* BaSrSF2 (space group I4mm), F vacancy: ML-HSE06 (remark: further charges may be stable) charge-state transition level (0/-) referenced to the VBM 4.0 eV
* dimagnesium carbide (space group No. 225), point defect Os_Mg: ML-r²SCAN with HSE06 band edges (remark: further charges may be stable) charge-state transition level (0/-) referenced to the VBM 1.3 eV
* Ca2P2Se6 (space group No. 14), point defect N_Se: ML-r²SCAN+rVV10 with HSE06 band edges (remark: further charges may be stable) charge-state transition level (0/-) referenced to the VBM 0.7 eV
* YCuTeS (space group No. 14), point defect O_S: ML-DD-RSH-CAM (remark: further charges may be stable) charge-state transition level (0/-) referenced to the VBM 1.4 eV